compound  space group  functional  ħω of the lowest plasmon [eV]
Zr$_{4}$AgCuC$_{2}$  P6$_{3}$/mmc, #194  ML-r²SCAN  14
YHfGa6  P4/mmm  ML-r²SCAN  15
NbVZn$_{4}$  F$\bar{4}$3m, #216  ML-r²SCAN  16
TiNi$_{3}$Cu  Cmcm, #63  ML-r²SCAN  12